ML estimates:

At the ML-DFT-r2SCAN level, RbK2LuV2O8 (space group P31m) shows a m_e* of 2.4 m_e. At the ML-DFT-r2SCAN level, BaCdOS (space group No. 29) shows a m_e* of 0.3 m_e. According to ML-DFT-r2SCAN, La2Y3Sb3P12O48 (space group R3) has a m_e* of 1.8 m_e. According to ML-r²SCAN+rVV10, Zn3AlAs3 (space group No. 115) has a m_e* of 0.18 m_e. According to ML-r²SCAN+rVV10, C8H12FN7O3 (space group No. 2) has a m_e* of 7 m_e. At the ML-DFT-r2SCAN level, CaMg6VO8 (space group P4/mmm) shows a m_e* of 0.4 m_e. At the ML-DFT-r2SCAN level, RbYBe2H8 (space group Cmmm) shows a m_e* of 0.8 m_e. At the ML-r²SCAN+rVV10 level, KRbPuTlCl6 (space group No. 14) shows a m_e* of 33 m_e.